{"compound": "ThSSe", "space_group": "P4/nmm", "method": "ML-r2SCAN shifted to the HSE06 gap", "estimated energy difference ΔE (absorption onset minus band gap) [eV]": 1.203}